Estimated by a model fitted to DFT

We ran surrogate r2SCAN+rVV10 on platinum(001) in contact with TaN-terminated tungsten carbide-structured tantalum nitride (10−11) (remark: this method has passed no lab check, and failed one on pairs that react) and found that its work of separation is 4.06 J/m².

When cubic iron rhodium (100) covered by tetragonal titanium aluminide (110) is calculated with surrogate r2SCAN+rVV10, the work of separation is 3.7 J/m².

When ε-Cu15Si4(110) covered by hexagonal holmium(10-11) is calculated with surrogate r2SCAN+rVV10, the work of separation is 3.3 J/m².

We ran surrogate r2SCAN+rVV10 on Ca(001) on W-ended W2B(001) (CuAl2 structure) (remark: this method has passed no lab check, and failed one on pairs that react) and found that its work of separation is 2.49 J/m².

We ran surrogate r2SCAN+rVV10 on MgCu2-type ScNi2(100) covered by rhombohedral Pt2Te3(0001) and found that its work of separation is 2.06 J/m².

When orthorhombic AuSn4(001) covered by tetragonal tungsten disilicide (001) is calculated with surrogate r2SCAN+rVV10, the work of separation is 1.54 J/m².

When P42/mnm TaO2(100) on Fdd2 Sr3P4(010) is calculated with surrogate r2SCAN+rVV10 (remark: this method failed a lab check: work of separation), the work of separation is 1.07 J/m².

When cubic lithium bromide (100) covered by rhombohedral Sr3P2O8(0001) is calculated with surrogate r2SCAN+rVV10, the work of separation is 0.33 J/m².

We ran surrogate r2SCAN+rVV10 on tetragonal MgAs4(101) covered by cubic sodium chloride (100) and found that its work of separation is 0.38 J/m².

When Fm-3m ThSe(100) on Fm-3m YP(100) is calculated with surrogate r2SCAN+rVV10, the work of separation is 1.33 J/m².

When tetragonal rubidium tetrafluoroaluminate (001) covered by tetragonal tungsten monoboride (001) is calculated with surrogate r2SCAN+rVV10 (remark: this method failed a lab check: work of separation), the work of separation is 0.22 J/m².

When hexagonal thallium indium disulfide (0001) covered by hexagonal manganese arsenide (10-10) is calculated with surrogate r2SCAN+rVV10 (remark: this method failed a lab check: work of separation), the work of separation is 0.39 J/m².

When Pm-3m RuAl(110) on Fm-3m Pb(100) is calculated with surrogate r2SCAN+rVV10, the work of separation is 2.18 J/m².

We ran surrogate r2SCAN+rVV10 on tetragonal magnesium hydride (100) covered by tetragonal praseodymium oxyiodide (001) and found that its work of separation is 0.1 J/m².

When hexagonal zirconium(0001) covered by cubic iridium(111) is calculated with surrogate r2SCAN+rVV10, the work of separation is 5.89 J/m².

We ran surrogate r2SCAN+rVV10 on Pm-3m ErMg(110) on Fd-3m NdPt2(100) and found that its work of separation is 3.17 J/m².

We ran surrogate r2SCAN+rVV10 on tetragonal AlInP2(001) [zincblende (100)] covered by γ-Ni(100) (remark: this method failed a lab check: work of separation) and found that its work of separation is 2.92 J/m².

When tetragonal lead titanate (100) covered by hexagonal titanium(10-11) is calculated with surrogate r2SCAN+rVV10 (remark: this method failed a lab check: work of separation), the work of separation is 3.48 J/m².

When orthorhombic Ti9Se2(010) covered by cubic Mo3Ge(100) is calculated with surrogate r2SCAN+rVV10, the work of separation is 3.16 J/m².

We ran surrogate r2SCAN+rVV10 on P6/mmm NbAu2(10-10) on Fm-3m LaMg3(111) and found that its work of separation is 3.37 J/m².

We ran surrogate r2SCAN+rVV10 on cubic Co2MnGa(110) covered by tetragonal Pt3Ge(101) and found that its work of separation is 3.73 J/m².

We ran surrogate r2SCAN+rVV10 on cubic rubidium hexachloroplatinate (111) covered by 3C-Ag(110) (remark: this method failed a lab check: work of separation) and found that its work of separation is 0.69 J/m².

We ran surrogate r2SCAN+rVV10 on Pnma YAlO3(100) on I4/mmm Ca2ZnN2(001) and found that its work of separation is 0.9 J/m².

When rhombohedral RbSmSe2(0001) covered by Mn5Si3-type pentatitanium trisilicide (10-11) is calculated with surrogate r2SCAN+rVV10 (remark: this method failed a lab check: work of separation), the work of separation is 0.46 J/m².

When trigonal tantalum hemicarbide (0001) covered by orthorhombic CaTi2O4(021) is calculated with surrogate r2SCAN+rVV10, the work of separation is 3.67 J/m².

When Fm-3m Au(111) on Fm-3m ThN(110) is calculated with surrogate r2SCAN+rVV10, the work of separation is 2.6 J/m².

When P4mm PbTiO3(100) on Cmc21 Sr2Nb2O7(010) is calculated with surrogate r2SCAN+rVV10, the work of separation is 1.31 J/m².

We ran surrogate r2SCAN+rVV10 on orthorhombic cadmium diphosphide (100) covered by B1 thorium monoselenide (100) (remark: this method failed a lab check: work of separation) and found that its work of separation is 0.73 J/m².

We ran surrogate r2SCAN+rVV10 on NaCl-type potassium hydride (110) covered by hexagonal lead iodide (0001) [4H polytype] and found that its work of separation is 0.2 J/m².

We ran surrogate r2SCAN+rVV10 on hexagonal LiPd(10-11) covered by tetragonal tungsten disilicide (101) and found that its work of separation is 2.86 J/m².

We ran surrogate r2SCAN+rVV10 on P42/mnm MoO2(101) on Fd-3m HfW2(110) and found that its work of separation is 4.1 J/m².

We ran surrogate r2SCAN+rVV10 on hexagonal tungsten disulfide (0001) covered by hexagonal strontium(0001) (remark: this method failed a lab check: work of separation) and found that its work of separation is 1.11 J/m².